ML estimates for possibly hypothetical materials (not first-principles results)

Calculations on the (001) surface of K6Na3Al3Si2As6P2 [P-1] (from the bulk band edges) with ML-HSE06 yield an ionisation energy of 2.5 eV.